ML estimates for real and hypothetical materials

We ran ML-r2SCAN on crystalline Au3Ta on amorphous ZrO2 with 4.5 O/nm² between them (remark: a learned potential made the glass; this method failed a lab check) and found that its effective work function is 4.75 eV.

We ran ML-r2SCAN on the a-Al2O3/ReTi interface, with 7 O/nm² at the interface (remark: a learned potential made the glass; this method failed a lab check) and found that its effective work function is 4.30 eV.

When largely disordered LuNi on amorphous ZrO2 is calculated with ML-r2SCAN (remark: a learned potential made the glass; this method failed a lab check), the effective work function is 3.52 eV.

We ran ML-r2SCAN on the a-HfO2/VMg interface (remark: a learned potential made the glass; this method failed a lab check) and found that its effective work function is 3.31 eV.

We ran ML-r2SCAN on the a-HfSiO4/Os3Pt interface (remark: a learned potential made the glass; this method failed a lab check) and found that its effective work function is 4.96 eV.

We ran ML-r2SCAN on the a-HfO2/HfRe interface (remark: a learned potential made the glass; this method failed a lab check) and found that its effective work function is 3.59 eV.

We ran ML-r2SCAN on the a-HfO2/largely disordered AuBe interface (remark: a learned potential made the glass; this method failed a lab check) and found that its effective work function is 3.93 eV.

We ran ML-r2SCAN on RuBa on amorphous Al2O3 with 2 O/nm² between them (remark: a learned potential made the glass; this method failed a lab check) and found that its effective work function is 3.15 eV.

We ran ML-r2SCAN on the a-Al2O3/Al3Cr interface (remark: a learned potential made the glass; this method failed a lab check) and found that its effective work function is 3.65 eV.

When the a-HfO2/Re3Y interface, with 4.5 O/nm² at the interface is calculated with ML-r2SCAN (remark: a learned potential made the glass; this method failed a lab check), the effective work function is 3.67 eV.

When the a-HfO2/Lu3Hf interface is calculated with ML-r2SCAN (remark: a learned potential made the glass; this method failed a lab check), the effective work function is 3.33 eV.

We ran ML-r2SCAN on the a-Al2O3/largely disordered Ru3W interface, with 2 O/nm² at the interface (remark: a learned potential made the glass; this method failed a lab check) and found that its effective work function is 4.65 eV.

We ran ML-r2SCAN on the a-ZrO2/Cr3Re interface (remark: a learned potential made the glass; this method failed a lab check) and found that its effective work function is 4.13 eV.

We ran ML-r2SCAN on the a-ZrO2/Be3Si interface (remark: a learned potential made the glass; this method failed a lab check) and found that its effective work function is 3.63 eV.

We ran ML-r2SCAN on the a-HfO2/OsC interface (remark: a learned potential made the glass; this method failed a lab check) and found that its effective work function is 4.37 eV.

We ran ML-r2SCAN on Mo3W on amorphous SiO2 (remark: a learned potential made the glass; this method failed a lab check) and found that its effective work function is 4.00 eV.

When HfRu on amorphous SiO2 is calculated with ML-r2SCAN (remark: a learned potential made the glass; this method failed a lab check), the effective work function is 3.81 eV.

When the a-HfSiO4/VMo interface is calculated with ML-r2SCAN (remark: a learned potential made the glass; this method failed a lab check), the effective work function is 4.11 eV.

We ran ML-r2SCAN on the a-ZrO2/Pb3Ta interface (remark: a learned potential made the glass; this method failed a lab check) and found that its effective work function is 4.16 eV.

We ran ML-r2SCAN on crystalline Ir3Ru on amorphous Al2O3 (remark: a learned potential made the glass; this method failed a lab check) and found that its effective work function is 5.26 eV.

We ran ML-r2SCAN on the a-HfO2/WMo interface (remark: a learned potential made the glass; this method failed a lab check) and found that its effective work function is 3.85 eV.

We ran ML-r2SCAN on Cr3Rh on amorphous ZrO2 with 4.5 O/nm² between them (remark: a learned potential made the glass; this method failed a lab check) and found that its effective work function is 4.45 eV.

When WPt on amorphous Al2O3 is calculated with ML-r2SCAN (remark: a learned potential made the glass; this method failed a lab check), the effective work function is 4.75 eV.

We ran ML-r2SCAN on the a-Al2O3/crystalline Ru3Ti interface (remark: a learned potential made the glass; this method failed a lab check) and found that its effective work function is 4.49 eV.

We ran ML-r2SCAN on the a-HfSiO4/largely disordered CuTa interface (remark: a learned potential made the glass; this method failed a lab check) and found that its effective work function is 4.12 eV.

We ran ML-r2SCAN on the a-HfSiO4/largely disordered Ir3La interface, with 2 O/nm² at the interface (remark: a learned potential made the glass; this method failed a lab check) and found that its effective work function is 4.29 eV.

We ran ML-r2SCAN on the a-SiO2/CoPb interface (remark: a learned potential made the glass; this method failed a lab check) and found that its effective work function is 3.96 eV.

When crystalline Mn3HfC4 on amorphous HfO2 is calculated with ML-r2SCAN (remark: a learned potential made the glass; this method failed a lab check), the effective work function is 4.39 eV.

We ran ML-r2SCAN on Ru3Bi on amorphous ZrO2 (remark: a learned potential made the glass; this method failed a lab check) and found that its effective work function is 4.35 eV.

When Cd3Tl on amorphous ZrO2 is calculated with ML-r2SCAN (remark: a learned potential made the glass; this method failed a lab check), the effective work function is 3.89 eV.

We ran ML-r2SCAN on NbV on amorphous Al2O3 with 4.5 O/nm² between them (remark: a learned potential made the glass; this method failed a lab check) and found that its effective work function is 4.03 eV.

We ran ML-r2SCAN on the a-HfO2/crystalline V3Co interface, with 7 O/nm² at the interface (remark: a learned potential made the glass; this method failed a lab check) and found that its effective work function is 4.13 eV.